Machine-learning estimates, not calculations

cubic YbPd(111)/tetragonal lanthanum oxyfluoride (100) junction
functional: ML-estimated r2SCAN+rVV10
remark: this method failed a lab check: work of separation
interfacial work of separation: 1.56 J m⁻²

P63/mmc Pt2Si3(0001) on P4/mbm YB4(110)
functional: ML-estimated r2SCAN+rVV10
interfacial work of separation: 3.36 J m⁻²

tetragonal Rb2CaH4(001)/cubic lithium fluoride (100) junction
functional: ML-estimated r2SCAN+rVV10
interfacial work of separation: 0.14 J m⁻²

hexagonal lanthanum(0001)/orthorhombic dicalcium stannide (100) junction
functional: ML-estimated r2SCAN+rVV10
remark: this method failed a lab check: work of separation
interfacial work of separation: 1.2 J m⁻²

tetragonal ruthenium dioxide (101)/tetragonal titanium hydride (101) junction
functional: ML-estimated r2SCAN+rVV10
interfacial work of separation: 4.28 J m⁻²

orthorhombic Cu2SnTe3(010)/hexagonal ruthenium(10-10) junction
functional: ML-estimated r2SCAN+rVV10
interfacial work of separation: 2.53 J m⁻²

orthorhombic Ti2Se(100)/cubic ScPt(110) junction
functional: ML-estimated r2SCAN+rVV10
interfacial work of separation: 2.56 J m⁻²

P63/mmc Cr2AlC(0001) on P-31c Ti6O(0001)
functional: ML-estimated r2SCAN+rVV10
interfacial work of separation: 5.35 J m⁻²

Al(001) on CaMoO4(112) (scheelite structure)
functional: ML-estimated r2SCAN+rVV10
remark: this method failed a lab check: a work of adhesion's change between two substrates
interfacial work of separation: 0.67 J m⁻²

cubic lanthanum bismuthide (100)/orthorhombic germanium selenide (100) junction
functional: ML-estimated r2SCAN+rVV10
remark: this method failed a lab check: work of separation
interfacial work of separation: 0.67 J m⁻²

cubic platinum(111)/orthorhombic titanium digermanide (010) junction
functional: ML-estimated r2SCAN+rVV10
interfacial work of separation: 3.77 J m⁻²

cubic barium zirconate (100)/cubic potassium hexachloroplatinate (100) junction
functional: ML-estimated r2SCAN+rVV10
interfacial work of separation: 0.42 J m⁻²

cubic Ti3AlN(100)/cubic cobalt(111) junction
functional: ML-estimated r2SCAN+rVV10
interfacial work of separation: 3.96 J m⁻²

rhombohedral nickel subsulfide (10-11)/tetragonal cadmium germanium arsenide (100) junction
functional: ML-estimated r2SCAN+rVV10
remark: this method failed a lab check: work of separation
interfacial work of separation: 1.2 J m⁻²

P6/mmm ThNi2(10-10) on Pm-3m RuAl(110)
functional: ML-estimated r2SCAN+rVV10
interfacial work of separation: 4.18 J m⁻²

orthorhombic chromium tetraboride (100)/tetragonal dimolybdenum boride (101) junction
functional: ML-estimated r2SCAN+rVV10
interfacial work of separation: 5.25 J m⁻²

zircon-structured hafnium silicate (101)/nickel(001) interface
functional: ML-estimated r2SCAN+rVV10
remark: this method failed a lab check: a work of adhesion's change between two substrates
interfacial work of separation: 1.52 J m⁻²

orthorhombic YGe3(021)/cubic cesium hexachloroplatinate (111) junction
functional: ML-estimated r2SCAN+rVV10
remark: this method failed a lab check: work of separation
interfacial work of separation: 0.36 J m⁻²

cubic LuPd(110)/cubic lead fluoride (110) junction
functional: ML-estimated r2SCAN+rVV10
remark: this method failed a lab check: work of separation
interfacial work of separation: 1.78 J m⁻²

tetragonal tungsten disilicide (001)/cubic chromium(110) junction
functional: ML-estimated r2SCAN+rVV10
interfacial work of separation: 3.82 J m⁻²

cubic rhodium(111)/tetragonal BaCu2O2(100) junction
functional: ML-estimated r2SCAN+rVV10
remark: this method failed a lab check: work of separation
interfacial work of separation: 1.61 J m⁻²

cubic zinc sulfide (111)B/cubic lead selenide (111) junction
functional: ML-estimated r2SCAN+rVV10
interfacial work of separation: 0.74 J m⁻²

Fm-3m NdTe(100) on Fm-3m PbS(100)
functional: ML-estimated r2SCAN+rVV10
remark: this method failed a lab check: work of separation
interfacial work of separation: 0.73 J m⁻²

monoclinic Pt3Si(11-1)/cubic platinum(111) junction
functional: ML-estimated r2SCAN+rVV10
interfacial work of separation: 3.86 J m⁻²

cubic PtSn2(111)/cubic iridium(100) junction
functional: ML-estimated r2SCAN+rVV10
interfacial work of separation: 3.05 J m⁻²

cubic TiTc(100)/trigonal SrMg2N2(0001) junction
functional: ML-estimated r2SCAN+rVV10
remark: this method failed a lab check: work of separation
interfacial work of separation: 2.16 J m⁻²

hexagonal Nb3S4(10-10)/rhombohedral aluminum fluoride (01-12) junction
functional: ML-estimated r2SCAN+rVV10
remark: this method failed a lab check: work of separation
interfacial work of separation: 0.65 J m⁻²

tetragonal Ta3B2(110)/orthorhombic palladium monosilicide (101) junction
functional: ML-estimated r2SCAN+rVV10
interfacial work of separation: 4.35 J m⁻²

carbon(111) (diamond type)/calcium(001) interface
functional: ML-estimated r2SCAN+rVV10
remark: this method failed its lab check
interfacial work of separation: 1.53 J m⁻²

Pm-3m LaCd(111) on P-3m1 CaMg2Bi2(0001)
functional: ML-estimated r2SCAN+rVV10
remark: this method failed a lab check: work of separation
interfacial work of separation: 1.39 J m⁻²

orthorhombic CaPtO3(010)/rhombohedral Ca2PI(0001) junction
functional: ML-estimated r2SCAN+rVV10
interfacial work of separation: 1.83 J m⁻²

Fm-3m TaN(100) on Pm-3m NiAl(110)
functional: ML-estimated r2SCAN+rVV10
interfacial work of separation: 2.46 J m⁻²